Machine-learning estimates, not calculations

## P6/mmm La10Si8O3(10-10) on Pnma Co2Si(100)
ML-estimated r2SCAN+rVV10 results
separation work: 3.92 J/m²

## C15 YNi<sub>2</sub>(111)/cubic ThN(100)
ML-estimated r2SCAN+rVV10 results
separation work: 2.26 J/m²